Fe2TaMoO6 (space group No. 11)
functional: ML-r²SCAN+U
bulk modulus: 186 GPa